Rough figures, taken from calculations and perturbed at random

[approximate HSE06] quartz (SiO2) in P3221, first-neighbour pair formed by one C atom in place of a host O atom and one Na atom in an interstitial position: pair binding energy at total charge 0 = 1.74 eV
[approximate HSE06] hafnon (HfSiO4), Si at a Hf site: +1/0 charge-state transition energy above the VBM = 0.68 eV
[approximate HSE06] c-Si, complex of one Au atom in place of a host Si atom and the H interstitial at nearest-neighbour separation: stabilization energy of the pair in Au_Si(0) + H_i(+1) → Au_Si–H_i(+1) = 0.23 eV
[approximate HSE06] monoclinic HfO2, Sr_Hf substitutional defect next to interstitial H: -1/-3 ionization level above the VBM = 4.54 eV
[approximate HSE06] rock-salt MgO, scandium at a magnesium site beside a sodium atom occupying a magnesium site (remark: at or just beyond a band edge in HSE06): transition level above valence band (0/-1) = 6.77 eV
[approximate HSE06] wurtzite AlN, Zr substituting for Al: 0/-1 ionization level above the VBM = 6.02 eV
[approximate HSE06] A-type La2O3, Ge at a La site paired with interstitial O (remark: some electrons of Ge_La–O_i(-5) may be the host's own; the host may rearrange around Ge_La–O_i(-5)): energy released by the reaction Ge_La(-3) + O_i(-2) → Ge_La–O_i(-5) = -0.13 eV
[approximate HSE06] bixbyite In2O3, Mg on In's site next to N on O's site: binding energy for Mg_In(-1) + N_O(+3) → Mg_In–N_O(+2) = 2.27 eV
[approximate r2SCAN] Ga2O3 in C2/m, F interstitial carrying total charge +1, β-phase (remark: The lowest form's or the saddle's largest moves, in the smaller cell and then in HSE06, add up to over 0.8 Å, so HSE06's value is less sure; At the highest saddle the closed shell isn't the lowest electronic state): hopping barrier for long-range diffusion (along [0 1 0]) = 1.83 eV
[approximate HSE06] germanium, one Al atom in place of a host Ge atom directly beside Al on the Ge sublattice: -1/-2 thermodynamic level (from VBM) = 0.48 eV
[approximate HSE06] zinc-blende InP, complex of N replacing a P atom and a vacancy on the In site (remark: the host may rearrange around N_P–v_In(+5); N_P–v_In(+3) can rearrange into a lower defect; the host may rearrange around N_P–v_In(+3); N_P–v_In can rearrange into a lower defect; at or just beyond a band edge in HSE06): depth of the +5/+3 level below the CBM = 1.24 eV
[approximate HSE06] baddeleyite (ZrO2), one F atom in place of a host O atom in the first coordination shell of Cl occupying one O site: binding energy, neutral complex from neutral partners = -0.39 eV
[approximate HSE06] SiGe, ordered as zinc blende (the real alloy is random), P substituting for Si paired with the Si vacancy (remark: P_Si–v_Si(+1) can rearrange into a lower defect; P_Si–v_Si can rearrange into a lower defect; at or just beyond a band edge in HSE06): location of ε(+2/+1) above the valence band edge = -0.47 eV
[approximate HSE06] bulk 2H-WSe2, complex of substitutional Re on the W sublattice and a missing W atom (remark: the donor level of Re_W is probably too deep): neutral-state association energy = 1.09 eV
[approximate HSE06] fluorite CaF2, lanthanum atom occupying a calcium site: +1/0 charge-state transition energy above the VBM = 7.92 eV
[approximate HSE06] crystalline InGaZnO4, with Ga and Zn ordered in rows, Li_Zn substitutional defect with Li occupying one Zn site as its nearest neighbour: energy released by the reaction Li_Zn(-1) + Li_Zn(0) → Li_Zn–Li_Zn(-1) = 0.17 eV
[approximate HSE06] wurtzite GaN, Li interstitial and one In atom in place of a host Ga atom side by side: binding energy with the Fermi level at mid-gap = 0.19 eV
[approximate HSE06] cubic Y2O3 in Ia-3, F on O's site next to Ge on Y's site: E(0/-1) − E_VBM = 3.76 eV
[approximate HSE06] cassiterite (SnO2), Ga in place of one Sn atom: ε(+1/0) referenced to the valence band edge = 0.34 eV
[approximate HSE06] zinc-blende GaAs in F-43m, B_Ga-Te_As complex: binding energy (positive if they attract) (Fermi level at mid-gap) = -0.13 eV
[approximate HSE06] 4H-SiC in P63mc, B on C's site next to Be on Si's site (remark: B_C–Be_Si can rearrange into a lower defect): binding energy of the neutral pair = 1.66 eV
[approximate HSE06] α-Al2O3, C_O-V_O complex: binding energy of the complex formed via C_O(-1) + v_O(+1) → C_O–v_O(0) = 1.31 eV
[approximate HSE06] β-Si3N4, Ge-on-Si substitution paired with a single Si vacancy at nearest-neighbour distance (remark: Ge_Si–v_Si can rearrange into a lower defect; v_Si can rearrange into a lower defect): energy released by the reaction Ge_Si(0) + v_Si(0) → Ge_Si–v_Si(0) = 0.23 eV
[approximate HSE06] zinc-blende CdTe in F-43m, nearest-neighbour pair of an empty Cd lattice site and As substituting for Te (remark: As_Te–v_Cd(+2) can rearrange into a lower defect; the host may rearrange around As_Te–v_Cd(-1); As_Te–v_Cd can rearrange into a lower defect): transition level below conduction band (+2/-1) = 1.06 eV
[approximate HSE06] α-BeO, interstitial H beside F replacing an O atom: charge-conserving binding energy for F_O(+1) + H_i(+1) → F_O–H_i(+2) = -0.75 eV
[approximate HSE06] GaSb-I, first-neighbour pair formed by a single Si atom replacing Sb and the Sb vacancy (remark: Si_Sb–v_Sb can rearrange into a lower defect): ε(+2/0) above the valence band maximum = -0.25 eV
[approximate HSE06] Hf0.5Zr0.5O2 in hafnia's polar orthorhombic form, with Hf and Zr in alternate (001) planes, Al on the Zr site: distance of the 0/-1 level below the conduction band = 4.88 eV
[approximate HSE06 hybrid DFT] hexagonal tungsten disulfide (WS2) in P63/mmc, No. 194, vanadium interstitial migration, bulk 2H, q = +2, unpaired electrons: 3 (remark: r2SCAN's barrier changed by -0.15 eV from the smaller supercell to the larger, so it may not be converged in the cell's size): (0 0 1) in-plane migration barrier = 1.09 eV
[approximate HSE06] rhombohedral LaAlO3 in R-3c, strontium on the lanthanum site: transition level above valence band (0/-1) = 0.39 eV
[approximate r2SCAN] garnet Y3Al5O12, Ga on interstitial sites in charge state +1: energy barrier for diffusion (excluding formation) (in all three dimensions) = 0.57 eV
[approximate HSE06] wurtzite ZnO in P63mc, magnesium in place of one zinc atom paired with substitutional nitrogen on the oxygen sublattice: transition level for 0/-1 relative to the VBM = 1.59 eV
[approximate r2SCAN] BN in P63/mmc, As in interstitial configuration carrying total charge +1, hexagonal, unpaired electrons: 2: rate-limiting migration barrier (within the (0 0 1) plane) = 0.07 eV